Output of a DFT surrogate for real and hypothetical materials:

Task: estimate the ML-r2SCAN result for AgEuP (C222).
Answer: shear modulus of elasticity 35 GPa

Task: estimate the ML-r2SCAN result for Nb3AuCSe2 (P1).
Answer: shear modulus of elasticity 55 GPa

Q: What does ML-r2SCAN+rVV10 give for C8H8I2 (P21/c)?
A: The shear modulus of elasticity is 5 GPa.

Task: estimate the ML-r2SCAN+rVV10 result for Sr2LaLiF8 (I4/mmm).
Answer: shear modulus of elasticity 32 GPa

Task: estimate the ML-r2SCAN result for NiCaOS (P4/nmm).
Answer: shear modulus of elasticity 39 GPa

Q: What does ML-r2SCAN give for Be15Co8Hf6 (R3m)?
A: The shear modulus of elasticity is 85 GPa.

Q: What does ML-r2SCAN give for Ga7Ba2Ge (P-4m2)?
A: The shear modulus of elasticity is 31 GPa.

Q: What does ML-r2SCAN give for Zr4Ge5As (Cmcm)?
A: The shear modulus of elasticity is 78 GPa.

Q: What does ML-r2SCAN give for Ca2PtIn2 (C2/m)?
A: The shear modulus of elasticity is 19 GPa.

Task: estimate the ML-r2SCAN result for Ni2EuAs2 (P4/nmm).
Answer: shear modulus of elasticity 48 GPa

Q: What does ML-r2SCAN give for Nb3NiLa7 (Pnma)?
A: The shear modulus of elasticity is 16 GPa.

Task: estimate the ML-r2SCAN+rVV10 result for Tl2Nb4C3 (P-3m1).
Answer: shear modulus of elasticity 73 GPa

Q: What does ML-r2SCAN give for Rh3Ni2 (Pmm2)?
A: The shear modulus of elasticity is 102 GPa.

Task: estimate the ML-r2SCAN result for Pt8BaK3 (R3m).
Answer: shear modulus of elasticity 53 GPa

Q: What does ML-r2SCAN give for Pb3Sc5Se (P63/mcm)?
A: The shear modulus of elasticity is 51 GPa.

Task: estimate the ML-r2SCAN result for Cr6Ag5O12 (P-62m).
Answer: shear modulus of elasticity 44 GPa